* (1 0 -2)-oriented ordered RbGa0.5Al0.5Sn2 surface (P2_1): ML-r2SCAN specific surface energy 0.5 J m-2
* (01-12)-oriented CsTiCu8Si2MoRh2 surface (R3m): ML-RPBE N adsorption energy (RPBE) -0.5 eV
* CuS2/AlSb(001) Schottky junction: ML-r2SCAN interface energy -0.7 J m-2
* ThAl2GaAu2 (F-43m): ML-r2SCAN intraband plasma frequency 4.0 eV